These calculated values have been blurred a little, so none is exact

compound  space group  system  theory  remark  result
cubic diamond (C)  -  Si substituting for C beside an Al atom occupying a C site  approximate HSE06  -  neutral-state association energy -1.43 eV
alpha-Al2O3  R-3c  Mg_Al substitutional defect with C on the Al sublattice as its nearest neighbour  approximate HSE06  -  thermodynamic charge transition level (+3/+2) from the valence band -0.02 eV
beta-Ga2O3  C2/m  Ca_Ga-In_Ga pair  approximate HSE06  -  charge-conserving binding energy for Ca_Ga(-1) + In_Ga(0) → Ca_Ga–In_Ga(-1) 0.02 eV
germanium  -  As_Ge-N_Ge pair  approximate HSE06  -  binding energy with pair and constituents neutral 1.25 eV
anatase TiO2  I41/amd  interstitial H atom in the first coordination shell of an empty Ti lattice site  approximate HSE06  the host may rearrange around v_Ti–H_i(+1)  +1/-3 transition level relative to the CBM (downward) 1.47 eV
m-HfO2  -  Al on Hf's site next to a vacancy of O  approximate HSE06  -  binding energy, neutral complex from neutral partners 3.37 eV
Y2O3  -  substitutional F on the O sublattice diffusing with a O vacancy [+1], bixbyite  approximate HSE06  -  migration barrier (in all three dimensions) 2.22 eV
AlAs  F-43m  mobile interstitial Au with charge -1, zinc-blende  approximate r2SCAN  -  hopping barrier for long-range diffusion (in all three dimensions) 0.54 eV
cubic Sc2O3  Ia-3  Mg_Sc substitution next to a N atom occupying an O site  approximate HSE06  Mg_Sc–N_O(+4) can rearrange into a lower defect; the host may rearrange around Mg_Sc–N_O(+4)  binding energy (positive if they attract) (Mg_Sc(0) + N_O(+4) → Mg_Sc–N_O(+4)) 2.25 eV
quartz-type GeO2  -  single Ge vacancy in the first coordination shell of Hf occupying one Ge site  approximate HSE06  the host may rearrange around Hf_Ge–v_Ge(+2); a lower state of Hf_Ge–v_Ge(+2) may be missing; v_Ge can rearrange into a lower defect  binding energy (positive if they attract) (Hf_Ge(+1) + v_Ge(0) + h⁺ → Hf_Ge–v_Ge(+2)) 2.48 eV
α-quartz SiO2  P3221  N_O-H_i complex  approximate HSE06  N_O–H_i(-2) is lower with its parts further apart  pair binding energy at total charge -2 -1.47 eV
bulk hexagonal BN  -  N on B's site next to N on B's site  approximate HSE06  N_B(+2) may not be converged  binding energy (Fermi level at the valence band's top) -2.12 eV
β-Si3N4  -  C on the Si sublattice directly beside a vacancy left by a missing N atom  approximate HSE06  C_Si–v_N can rearrange into a lower defect  thermodynamic charge transition level (+3/+1) from the valence band 1.3 eV
4H-silicon carbide  -  vanadium substituting for Si paired with F substituting for C  approximate hybrid DFT (HSE06)  -  E_CBM - E(0/-1) 1.01 eV
monoclinic ZrO2  P21/c  1NN complex of one Nb atom in place of a host Zr atom with the O vacancy  approximate HSE06  -  energy gain upon Nb_Zr(-1) + v_O(-1) → Nb_Zr–v_O(-2) 0.06 eV
zinc-blende GaP  -  complex of a single Te atom replacing P and a single Mg atom replacing Ga at nearest-neighbour separation  approximate HSE06  -  binding energy (positive if they attract) (between neutral defects) 2.88 eV